These calculated values have been blurred a little, so none is exact

With approximate HSE06 hybrid DFT, we obtain for a Si–Y defect pair (Si_Hf–Y_Hf) in monoclinic hafnium oxide an Eb for Fermi energy at mid-gap (energy cost of separating the pair) of 0.83 eV.